Estimated by a model fitted to DFT

When Ag on C's site next to Mg on C's site in C (space group Fd-3m) is calculated with ML-estimated HSE06, the binding energy (positive if they attract) (Ag_C(0) + Mg_C(+1) → Ag_C–Mg_C(+1)) is 7.55 eV. We ran ML-HSE06 on the C_i–V_O pair in zircon-type hafnium silicate (remark: shallow levels aren't counted) and found that its transition level above valence band (0/-1) is 4.98 eV. When diffusion of interstitial Fe in rutile titanium dioxide (space group P42/mnm, #136) (q=+1) is calculated with ML-r2SCAN, the migration barrier is 0.67 eV. We ran ML-estimated HSE06 on the I_N–Fe_Si pair in β-silicon nitride and found that its binding energy (positive if they attract) (Fe_Si(0) + I_N(+2) → Fe_Si–I_N(+2)) is 1.16 eV. We ran ML-estimated r2SCAN on diffusion of interstitial Cr in magnesium oxide (MgO) (q=0) and found that its migration barrier is 0.48 eV. We ran estimated HSE06 on the O_N–Mn_Al pair in aluminum nitride (AlN) and found that its binding energy (positive if they attract) (between neutral defects) is 4.12 eV. We ran estimated HSE06 on the Zr_Ga–Zn_In pair in CuAu-type InGaAs2 (ordered alloy phase) and found that its binding energy (positive if they attract) (Zn_In(-1) + Zr_Ga(+1) → Zn_In–Zr_Ga(0)) is 0.31 eV. When diffusion of interstitial As in α-quartz silica (space group P3221, #154) (q=+3) is calculated with ML-estimated r2SCAN, the migration barrier is 0.75 eV.